Within ML-DFT-r2SCAN, a neutral Zn vacancy in MgZnS2 (Pmc21) (Zn-rich) is found to have a ΔEf of 5.03 eV.

Within ML-DFT-r2SCAN, a neutral N vacancy in Li13CaGaBr3N5 (P21/c) (N-rich) is found to have a ΔEf of 3.19 eV.

A neutral Vac_Ni center in Ni4Cu3Se8 (Cm) (Ni-rich growth conditions) was studied in ML-DFT-r2SCAN, where its ΔEf equals 1.06 eV.

A neutral Vac_O center in Mg3TeO6 (magnesium orthotellurate) (P2_1/c) (O-rich growth conditions) was studied in ML-DFT-r2SCAN, where its ΔEf equals 3.57 eV.